Estimated by a model fitted to DFT

When a complex of Na on the Zn site and a C interstitial in wurtzite ZnO (space group P63mc) is calculated with surrogate HSE06, the binding energy (positive if they attract) (Na_Zn(-1) + C_i(0) → Na_Zn–C_i(-1)) is 0.38 eV.
When the first-neighbour pair formed by one N atom in an interstitial position and F substituting for O in β-Ga2O3 (space group C2/m) is calculated with ML-predicted HSE06, the binding energy evaluated at mid-gap is 0.05 eV.
When a V_Se vacancy beside a Ti atom occupying a W site in 2H-WSe2 is calculated with ML-predicted HSE06 (remark: shallow levels aren't counted), the transition level above valence band (0/-1) is 0.21 eV.
We ran ML-r2SCAN on the 0 state of interstitially diffusing Mn in α-Al2O3 and found that its migration barrier is 2.42 eV.